# Surrogate-model predictions

At the ML-r2SCAN level, CaPd3Bi in Imma shows a cohesive energy E$_c$ of 3.84 eV atom⁻¹.

According to ML-r2SCAN, the (311) facet of Cu$_2$InAl in P222 has a mean in-plane tensile surface stress of 2.09 N/m.

According to ML-r2SCAN, Mn$_5$As$_2$ in Ibam has a volume magnetization μ$_{0M}$ of 0.021 T.

At the ML-r2SCAN level, Al$_3$NiCa in I4mm shows a cohesive energy E$_c$ of 3.90 eV atom⁻¹.

At the ML-r2SCAN level, MnCoSr2 in I4/mmm shows a DOS at the Fermi level of 0.634 per eV per atom.

According to ML-r²SCAN with HSE06's shift, Hf$_{17.8}$Zr$_{9.5}$Pb$_{9.1}$O$_{63.6}$ glass (remark: a learned potential made the glass; this method failed a lab check) has a refractive index (633 nm) of 2.190.

According to ML-r2SCAN, ScAgHf in P4$_1$ has a theoretical density of 8.85 g/cm3.

At the ML-r²SCAN shifted to the HSE06 gap level, KH$_2$PO$_3$Se in Cm shows a reciprocal dispersive power of 35.9.

At the ML-r2SCAN level, Ru$_5$Ni$_4$InAl$_9$Sc$_2$ in P4/nmm shows a reflectivity (550 nm) of 48.6 %.

According to ML-r2SCAN, Sr2MgPt2 in Immm has an elastic stiffness C66 of 36.7 GPa.

According to ML-r²SCAN+rVV10, CsCuTe in Pmma has a phonon free energy at 50 K of 13.8 meV per atom.

At the ML-r2SCAN level, KHf$_2$V$_3$O$_{12}$ in Pmm2 (at 300 K) shows a phonon thermal conductivity parallel to c of 0.69 W/(m·K).